Estimated by a model fitted to DFT

Q: What does surrogate HSE06 give for the Zr(Hf)-Mn(i) associate in monoclinic hafnium oxide?
A: The association energy (positive if bound) for neutral pair from neutral constituents is 0.08 eV.

Q: What does estimated HSE06 give for the Mg(Si)-N(i) associate in 4H-silicon carbide?
A: The association energy (positive if bound) for Mg(Si)^-2 + N(i)^0 → (Mg(Si)-N(i))^-2 is 0.53 eV.

Q: What does ML-estimated HSE06 give for the As(Si)-Cu(Si) associate in diamond cubic silicon?
A: The association energy (positive if bound) for As(Si)^+1 + Cu(Si)^-2 → (As(Si)-Cu(Si))^-1 is 1.34 eV.